SrTaSn [No. 129]
functional: ML-DFT-r2SCAN
least unscreened plasma energy over polarisations: 0.63 eV

Cr₅SnGe [No. 123]
functional: ML-DFT-r2SCAN
least unscreened plasma energy over polarisations: 2.22 eV

ScCo4Cu2Ni10Ir2 [C2/m]
functional: ML-DFT-r2SCAN
least unscreened plasma energy over polarisations: 3.44 eV

Mn3Au5 [P4/mmm]
functional: ML-DFT-r2SCAN
least unscreened plasma energy over polarisations: 4.64 eV

Dy₅Au₂Sb [No. 140]
functional: ML-DFT-r2SCAN
least unscreened plasma energy over polarisations: 2.07 eV

Zr₄Ta₄Mn₆CuPt [No. 160]
functional: ML-DFT-r2SCAN
least unscreened plasma energy over polarisations: 1.62 eV

LaIr2As2 [P4/nmm]
functional: ML-DFT-r2SCAN
least unscreened plasma energy over polarisations: 2.49 eV

Pd₃Pt₂Sb₂ [No. 12]
functional: ML-DFT-r2SCAN
least unscreened plasma energy over polarisations: 4.17 eV

Au2MnGe [P4/mmm]
functional: ML-DFT-r2SCAN
least unscreened plasma energy over polarisations: 4.58 eV

MgGaTe₂ [No. 166]
functional: ML-r2SCAN+rVV10
least unscreened plasma energy over polarisations: 3.42 eV

Ca2Zn4In3Ga [P-4m2]
functional: ML-DFT-r2SCAN
least unscreened plasma energy over polarisations: 5.62 eV

MgZrZn₆Ni₈ [No. 139]
functional: ML-DFT-r2SCAN
least unscreened plasma energy over polarisations: 3.23 eV